{"formula": "GaNi3Ag2Pb4F19", "sg": "P2/m", "case": "Ag migration by the vacancy mechanism, charge: 1, path: the easiest", "xc": "ML-r²SCAN+U on a learned potential's paths", "migration barrier [eV]": 0.8}
{"formula": "β-Co (110)/Ag2SO4 (001) stack", "xc": "ML-r²SCAN+rVV10 with HSE06 band edges", "remark": "this method failed a lab check", "electron barrier [eV]": 1.3}